Estimated by a model fitted to DFT

Formula	Theory	Remark	Work of separation [J/m²]
Ta3AlC2 (0001) [P63/mmc] on a ZrAl3 (101) [I4/mmm] substrate	surrogate r2SCAN+rVV10	-	4.2
P6/mmm LaGa2(0001) on R-3m MgB9N(0001)	surrogate r2SCAN+rVV10	this method failed a lab check: work of separation	2.2
Au (110) [Fm-3m] on an Ag (111) [Fm-3m] substrate	surrogate r2SCAN+rVV10	-	2.3
Pnma TiB(101) on Fm-3m LiI(100)	surrogate r2SCAN+rVV10	this method failed a lab check: work of separation	1